Properties predicted by machine learning for real and hypothetical materials (not first-principles results)

Task: estimate the ML-r²SCAN+rVV10 result for amorphous ZnO-In₂O₃-WO₃ (molar ratio 64.8:13.6:21.6) (remark: a learned potential made the glass).
Answer: density 6.39 g cm⁻³

Task: estimate the ML-r2SCAN result for VAgAu₄ [Pmmm].
Answer: r2SCAN plasma frequency 4.00 eV

Q: What does ML-r2SCAN give for TaLuAl [F4̄3m]?
A: The predicted energy band gap is 0.00 eV.

Task: estimate the ML-r²SCAN+rVV10 with HSE06 band edges result for Li₂Se(110) [Fm3̄m] on top of GaSb(110) [F4̄3m].
Answer: VBM of Li₂Se relative to GaSb -2.23 eV

Q: What does ML-r2SCAN give for the RhGe–CdS(0001̄) interface?
A: The interface energy is 1.11 J/m2.

Task: estimate the ML-r²SCAN+rVV10 result for amorphous Si₀.₅₂C₀.₁₉H₀.₂₉ (density 2.097 g/cm³) (remark: a learned potential made the glass).
Answer: formation energy E_f 0.15 eV per atom

Q: What does ML-r²SCAN+rVV10 give for La₂BiTe [I4₁/amd]?
A: The formation enthalpy is -1.62 eV per atom.

Task: estimate the ML-r²SCAN+rVV10 result for amorphous BaO-B₂O₃-SiO₂ (molar ratio 77.7:14.3:8) (remark: a learned potential made the glass).
Answer: formation energy E_f -3.00 eV per atom

Q: What does ML-r²SCAN with HSE06 band edges give for the point defect Fe_Ca in Ca₆Si₃Sn₃P₄N₈ [P2₁/m] (remark: further charges may be stable)?
A: The transition level ε(0/-) measured from the VBM is 1.74 eV.

Q: What does ML-r²SCAN+rVV10 give for SrYCuSeS₂ [P1]?
A: The lattice contribution to the thermal conductivity at 300 K (directional average, single isotope per element, r2SCAN + BTE) is 2.05 W/(m K).

Q: What does ML-r2SCAN give for Ti₅HfN₆ (110) [C2/m]?
A: The surface energy per unit area is 2.61 J/m2.

Q: What does ML-RPBE give for the (10-11) surface of Mn9Pd10Ge8 [R3]?
A: The RPBE adsorption energy of O is 0.11 eV.

Q: What does ML-r2SCAN give for Sc₃Bi₂Te (001) [C2/m]?
A: The r²SCAN adsorption energy of S is -1.98 eV.

Task: estimate the ML-r2SCAN result for Cs₂AgCdF₆ [Fm3̄m].
Answer: predicted energy band gap 0.00 eV

Task: estimate the ML-r2SCAN result for Lu4O4Se3 [Cm].
Answer: shear modulus μ 41.6 GPa

Task: estimate the ML-r²SCAN with HSE06 band edges result for the point defect La_Lu in lutetium fluoride [R3c] (remark: further charges may be stable).
Answer: transition level ε(0/-) measured from the VBM 8.96 eV

Task: estimate the ML-r2SCAN result for CaY₃Sc₄Rh₄ [Immm].
Answer: intrinsic resistivity at 300 K 79 μΩ·cm

Task: estimate the ML-r2SCAN result for Mg₂Mn(CN₂)₃ [P6₃/mcm].
Answer: incompressibility 101 GPa

Q: What does ML-r²SCAN+rVV10 give for the FeCo(110) [Pm3̄m]/HfS₃(001) [P2₁/m] interface (remark: this method failed a lab check)?
A: The work of separation is 1.79 J/m2.

Q: What does ML-r2SCAN give for the (001) surface of Li2In2TiGeO8 [P2221]?
A: The surface energy per unit area is 1.11 J/m2.

Task: estimate the ML-r2SCAN result for LiInGe₂Se₆ (010) [Cc].
Answer: surface energy per unit area 0.32 J/m2

Q: What does ML-DD-RSH-CAM give for Zr on S's site in ZrSn2S4 [Pbam] (remark: further charges may be stable)?
A: The transition level ε(0/-) measured from the VBM is 1.06 eV.

Q: What does ML-r2SCAN give for RaIn₄ [Cmmm]?
A: The predicted energy band gap is 0.00 eV.

Task: estimate the ML-HSE06 result for Rb₂Au₂PaTe₄ [P2₁/c].
Answer: predicted energy band gap 1.58 eV